Calculated results with some random noise added

- diamond cubic Si (Fd-3m), interstitial H atom and B occupying one Si site side by side: approximate HSE06 energy lowering upon pairing, B_Si(-1) + H_i(+1) → B_Si–H_i(0) 1.11 eV
- β-Ga2O3, 1NN complex of Li at an interstitial site with one Fe atom in place of a host Ga atom: approximate HSE06 binding energy with the Fermi level at mid-gap 0.02 eV
- HfO2 (Pca21), Sr_Hf-Ta_Hf pair: approximate HSE06 energy gain upon Sr_Hf(-2) + Ta_Hf(+1) → Sr_Hf–Ta_Hf(-1) 0.54 eV
- wurtzite GaN, nearest-neighbor pair of Mn on the Ga site and Mg substituting for Ga: approximate HSE06 binding energy of the pair in charge state -2 -0.47 eV
- HfZrO4 (Pc), first-neighbour pair formed by the N_O substitutional defect and a single Y atom replacing Hf, an ordered alloy: approximate HSE06 (remark: the host may rearrange around N_O–Y_Hf(+4); N_O–Y_Hf(+4) may not be converged; the host may rearrange around N_O(+5); N_O(+5) may not be converged) binding energy of the complex formed via N_O(+5) + Y_Hf(-1) → N_O–Y_Hf(+4) 1.25 eV
- 4H-SiC, complex of a vacancy left by a missing C atom and one Al atom in place of a host Si atom at nearest-neighbour separation: approximate HSE06 neutral binding energy 2.55 eV